Machine-learning estimates, not calculations

{"formula": "cobalt monosilicide (110) on niobium arsenide (101)", "xc": "estimated r²SCAN+rVV10", "work per unit area to separate the interface into two free surfaces [J m-2]": 2.99}